ML estimates (not calculations):

Crystal & Symmetry & System & Theory & Remark & Result \\
\hline
monolayer GeSe on Nb(110) & - & - & ML-r2SCAN+rVV10 with HSE06 band edges & this method failed a lab check & electron Schottky barrier 0.99 eV \\
non-crystalline SiO2-SrO-La2O3 (45.4 mol% SrO and 3.1 mol% La2O3, balance SiO2) & - & - & ML-HSE06 hybrid DFT & a learned potential made the glass & predicted gap with tail states 5.38 eV \\
Na2HfSeS2 & C2/m & interstitial H & an ML model of the study of a defect (r2SCAN+rVV10, against HSE06's band edges) & further charges may be stable & ΔHf of the defect at EF = E_VBM + Eg/2 in its most favorable growth limit 1.52 eV \\
Pb5W8O22 & P63/m & - & ML-r2SCAN meta-GGA & - & direction-averaged phonon thermal conductivity of the isotopically pure crystal at 300 K from the Boltzmann transport equation with r2SCAN 2.24 W/m-K \\